# Neural-network predictions for possibly hypothetical materials (not calculations)

CeNaP₄O₁₂ (P2₁/c) | ML-HSE06 | predicted bandgap 4.7 eV
Na₂SnCuTe₄ (I4̄2m) | ML-HSE06 | predicted bandgap 0.0 eV